Surrogate-model predictions

estimated HSE06 predicts that Al at a Hf site paired with an O_Hf substitution in m-HfO2 (remark: shallow levels aren't counted) has a ε(+1/0) referenced to the valence band edge of 1.25 eV. ML-predicted HSE06 gives a nearest-neighbor pair of a F_O substitution and an As_O substitution in α-Al2O3 (remark: shallow levels aren't counted) a ε(+5/+4) − E_V of 0.31 eV.